Formula	Symmetry	System	Functional	Remark	Result
Ga4SnSe7	Pmn21	-	ML-r²SCAN+rVV10	-	formation energy per atom -0.63 eV/atom
SrRh3Cu2	P6/mmm	-	ML-r2SCAN meta-GGA	-	plasma energy ħω_p 3.75 eV
crystalline TaW–Al2O3 interface	-	-	ML-r2SCAN meta-GGA	a learned potential made the glass	unrelaxed work of separation 3.03 J m⁻²
ordered Zr3Ti3Sn2.5Ge2.5	P3m1	Ge_Zr–Zr_Ge double antisite, charge: 0	ML-r2SCAN meta-GGA	-	swap energy ΔE_swap for two nearby atoms 3.26 eV
In31Te69 glass	-	-	ML-r²SCAN+rVV10	a learned potential made the glass	density ρ 5.72 g/cc
Ca3In2	I4/mmm	-	ML-r²SCAN+rVV10	-	modulus of elasticity in shear 20.3 GPa
TiH2–BAs(001) interface	-	-	ML-r²SCAN with HSE06 band edges	this method failed a lab check	n-type Schottky barrier height 1.01 eV
ordered SiSe0.25S1.75 (21-30) surface	P-6	-	ML-r²SCAN+rVV10	-	ionisation energy 6.09 eV
Be4TaN4	P4/nbm	neutral N vacancy, N-rich	ML-r2SCAN meta-GGA	-	ΔE_f 4.12 eV
Zr2GeAs3	P-4m2	-	ML-r2SCAN meta-GGA	-	intrinsic resistivity at 300 K 33.1 μΩ·cm
CaYIn2O6	P4/mmm	O vacancy migration, path: the easiest	ML-r²SCAN+U on a learned potential's paths	-	migration energy ΔE_m 0.74 eV
Si4TiS2 (310) surface	Cmcm	-	ML-r2SCAN meta-GGA	-	workfunction 4.83 eV
Ca3SnO(110) [Pm-3m] on BeO2H2(011) [P2_12_12_1]	-	-	ML-r²SCAN+rVV10	this method failed a lab check	work of separation per unit area 0.80 J m⁻²
ScAuSn(100) [F-43m]/AlF3(10-14) [R-3c]	-	-	ML-r²SCAN+rVV10 with HSE06 band edges	-	ΔE_v (ScAuSn relative to AlF3) 7.04 eV
V3Ni2Ge2	I4/mmm	-	ML-r2SCAN meta-GGA	-	formation energy per atom -0.28 eV/atom
Cu6ZnPd3	P21/m	(101) surface	an ML model of the study of adsorption in HSE06+D4 (starting from r²SCAN's structures)	-	chlorine adsorption energy E_ads at the HSE06-D4 level -1.36 eV
61.2SiO2-29.5SrO-9.3Al2O3 glass (mol%)	-	-	ML-r2SCAN meta-GGA	a learned potential made the glass	predicted energy gap including band tails 4.38 eV
Mg10ZnIn6	P-31m	-	ML-r²SCAN, quasi-harmonic to first order	-	α_V/3 at room temperature (r2SCAN) 21.2 ppm/°C
Cu15Si6Pt2S6 (107) surface	I4/mmm	-	ML-RPBE	-	*OH adsorption energy ΔE from RPBE -0.39 eV
60La2O3-33.6HfO2-6.4PbO glass (mol%)	-	-	ML-r²SCAN+rVV10	a learned potential made the glass	energy of formation -3.63 eV/atom
Ni(111) contact to monolayer WSi2N4	-	-	ML-r²SCAN+rVV10	-	unrelaxed work of separation W_sep 0.51 J m⁻²
Fe7Ge2 (01-13) surface	P-3m1	-	ML-r2SCAN meta-GGA	-	E_surf 1.94 J m⁻²
67Bi2O3-11.6Ta2O5-21.4HfO2 glass (mol%)	-	-	ML-r2SCAN meta-GGA	a learned potential made the glass	DC dielectric constant 26.6
Ba0.5Sr0.5Ti0.5Ge0.5O3/LaScO3 on SrTiO3(001)	-	-	an ML model of a dielectric-dependent hybrid+SOC	this method failed a lab check	ΔE_v (Ba0.5Sr0.5Ti0.5Ge0.5O3 relative to LaScO3) -0.04 eV